These calculated values have been blurred a little, so none is exact

approximate HSE06 predicts that a complex of an Al atom occupying a Si site and interstitial Li in diamond cubic Si (Fd-3m) has a binding energy in the neutral charge state of 1.62 eV.
approximate HSE06 gives the Ge-on-Al substitution and one Cl atom in place of a host O atom on neighbouring sites in α-Al2O3 (remark: the host may rearrange around Cl_O(-1)) an energy released by the reaction Cl_O(-1) + Ge_Al(-1) → Cl_O–Ge_Al(-2) of 2.38 eV.
approximate HSE06 gives Ca on Y's site next to Ca on Y's site in bixbyite Y2O3 (remark: the host may rearrange around Ca_Y–Ca_Y(+1); the host may rearrange around Ca_Y(+1)) a complex binding energy, Ca_Y(0) + Ca_Y(+1) → Ca_Y–Ca_Y(+1) of 1.07 eV.
approximate HSE06 predicts that Sc substituting for Al and the Hf-on-Al substitution side by side in wurtzite AlN has a stabilization energy of the pair in Hf_Al(-1) + Sc_Al(0) → Hf_Al–Sc_Al(-1) of 0.22 eV.